the B₂S₂O₉ bilayer was studied in ML-r2SCAN+rVV10 (remark: this method failed a lab check), where its reversible work of separation per unit interface area equals 0.239 J/m².
Ta₀.₈₁Zn₀.₁₉ metallic glass was studied in ML-r2SCAN (remark: a learned potential made the glass; the modulus is about 15% above a fully relaxed glass's), where its modulus of elasticity equals 136 GPa.
Within ML-PBEsol, the (1 0 1̄) facet of BiB₄N₄ (#14) is found to have a γ_surf of 0.75 J/m².
Vacancy-mediated Sb self-diffusion in Ge₃Bi₂Sb₃As₃ (#65) (path: the easiest) was studied in ML-r2SCAN+rVV10 on a learned potential's paths, where its activation energy for migration equals 0.84 eV.
Within ML-HSE06 + spin-orbit coupling, an AlₓGa₁₋ₓSb (x = 0.75)/In₀.₁₂₅Al₀.₁₂₅Ga₀.₇₅Sb heterostructure (substrate: GaSb(110)) (remark: this method failed a lab check) is found to have a conduction band lineup (In₀.₁₂₅Al₀.₁₂₅Ga₀.₇₅Sb measured from Al₀.₇₅Ga₀.₂₅Sb) of -0.36 eV.
Within ML-r2SCAN+rVV10, monolayer SnO on Cu3Au(111) is found to have a work per unit area to rigidly separate the interface of 1.19 J/m².
Within ML-r2SCAN with HSE06's shift, amorphous Al62B38 oxynitride with 24% N (remark: a learned potential made the glass; this method failed a lab check) is found to have a predicted optical gap E_opt from Tauc extrapolation of 5.42 eV.
CsLaBi₂Se₅ (#146) was studied in ML-r2SCAN, where its bulk modulus equals 27.2 GPa.
Within ML-r2SCAN+U and HSE06, KMnFe₆PO₁₄ (#198) is found to have a static dielectric constant ε_0 of 14.5.
Within an ML model of a dielectric-dependent hybrid + spin-orbit coupling, a β-AlₓIn₁₋ₓGaO₃ (x = 0.5)/β-Y₀.₂₅In₀.₂₅Ga₁.₅O₃ heterostructure (substrate: β-AlGaO₃(001)) (remark: this method failed a lab check) is found to have a valence band lineup (β-Al₀.₅In₀.₅GaO₃ measured from β-Y₀.₂₅In₀.₂₅Ga₁.₅O₃) of 0.26 eV.
an InₓGa₁₋ₓP (x = 0.5)/In₀.₀₆₂₅Al₀.₃₇₅Ga₀.₅₆₂₅As₀.₁₂₅P₀.₈₇₅ heterostructure (substrate: GaAs(001)) was studied in ML-HSE06 + spin-orbit coupling (remark: this method failed a lab check), where its conduction band lineup (In₀.₀₆₂₅Al₀.₃₇₅Ga₀.₅₆₂₅As₀.₁₂₅P₀.₈₇₅ measured from In₀.₅Ga₀.₅P) equals -0.13 eV.
bismuth thiochloride (#62) was studied in ML-HSE06, where its ε_∞ equals 6.85.
Within ML-r2SCAN+rVV10, the (0 0 1) facet of Sr₂ZrAs₂Se₂S₅ (#2) (from the bulk band edges) is found to have an ionization energy of 5.84 eV.
Within ML-r2SCAN with HSE06's shift, amorphous Al65Si35 oxynitride with 47% N (remark: a learned potential made the glass; this method failed a lab check) is found to have a predicted optical gap E_opt from Tauc extrapolation of 4.83 eV.
TiGaSnBi5S12 (P1) was studied in ML-r2SCAN+rVV10, where its formation enthalpy equals -0.62 eV atom⁻¹.
a-Ga₀.₁Ge₀.₄₄Se₀.₂₂S₀.₂₄ was studied in an ML model of a learned potential, where its ρ_mass equals 4.24 g/cc.
Within ML-r2SCAN, amorphous Ti43Sb9Sn12Te36 (remark: a learned potential made the glass) is found to have a static relative permittivity ε_r of 23.2.
Hf2TiAl (C2/m) was studied in ML-r2SCAN, from the Fermi surface, where its directionally averaged Drude plasma energy equals 2.22 eV.
Within ML-r2SCAN, Fe₀.₈₁Si₀.₁B₀.₀₉ metallic glass (remark: a learned potential made the glass; the modulus is about 15% above a fully relaxed glass's) is found to have a modulus of elasticity of 157 GPa.
Within ML-HSE06, PbVIO₆ (#25) is found to have a static dielectric constant ε_0 of 29.6.
Within ML-r2SCAN, an amorphous SiO₂/HfO₂ stack with an oxide layer whose cations are 75% tin and 25% niobium (remark: a learned potential made the glass; this method failed a lab check; the HfO2 is largely crystalline) is found to have a gate threshold voltage shift of -0.092 V.
Au(001) on top of SrMoO₄(112) (scheelite type) was studied in ML-r2SCAN+rVV10 with HSE06 band edges, where its Schottky barrier Φ_n equals 1.73 eV.
Y₅AgSe₈ (#216) (temperature: 300) was studied in ML-r2SCAN+rVV10, where its mean κ_lat at 300 K with no phonon–isotope scattering (r2SCAN phonon BTE) equals 1.65 W/m·K.
a-Ca₀.₄₇Si₀.₄₇Ti₀.₀₆O₁.₅₃ was studied in ML-r2SCAN (remark: a learned potential made the glass), where its per-atom formation energy equals -3.18 eV atom⁻¹.
Within ML-r2SCAN, Sr4InGe3 (Pmm2) is found to have a Drude plasma frequency of 2.19 eV.
a-SiBBaOxNy (Si:B:Ba = 55:28:17, O:N = 50:50) was studied in ML-r2SCAN (remark: a learned potential made the glass), where its static relative permittivity ε_r equals 7.8.
Within an ML model of the study of a defect (r2SCAN, against HSE06's band edges), N on O's site in GeZrO4 (P21) (remark: further charges may be stable) is found to have a defect formation energy (DFE) with E_F at the center of the band gap, under defect-favoring growth conditions of 2.56 eV.
Within ML-r2SCAN, ScAlGaRh (#143) is found to have a Drude plasma frequency of 3.25 eV.
Within ML-HSE06 + spin-orbit coupling, an InₓAl₁₋ₓAs (x = 0.8125)/InₓGa₁₋ₓAs (x = 0.75) heterostructure (substrate: Ge(110)) (remark: this method failed a lab check) is found to have a conduction band lineup (In₀.₇₅Ga₀.₂₅As measured from In₀.₈₁₂₅Al₀.₁₈₇₅As) of -0.15 eV.
Within ML-r2SCAN with HSE06 band edges, Al incorporated on the Mg sublattice (AlMg) in MgCd₃O₄ (#215) (remark: further charges may be stable) is found to have a (+/0) thermodynamic transition level above the valence band edge of 1.82 eV.
Ag₂HgSiSeS₃ (#8) was studied in ML-r2SCAN+rVV10, where its formation enthalpy equals -0.37 eV atom⁻¹.
The (112̄0) facet of Ca₄SO₃ (#160) was studied in ML-r2SCAN, where its γ_surf equals 0.78 J/m².